Machine-learning estimates, not calculations

Formula, Method, Remark, Work per unit area to separate the interface into two free surfaces [J/m²]
Im-3m Mo(110) on Fm-3m ThGe(100), ML-r2SCAN+rVV10, -, 3.22
monoclinic Pt3Si(11-1) covered by tetragonal TiAl(110), ML-r2SCAN+rVV10, -, 4.28
orthorhombic Ba2ZnAs2(010) covered by cubic Li(110), ML-r2SCAN+rVV10, this method failed a lab check: work of separation, 0.64
Ia-3 Y2O3(110) on I-43d Bi4Si3O12(110), ML-r2SCAN+rVV10, -, 1.54